Neural-network predictions for real and hypothetical materials:

Compound; Space group; Case; Functional; Enthalpy of solution from the pure element [eV]
W; P63/mmc; dilute Co solute; ML-r²SCAN; 1.01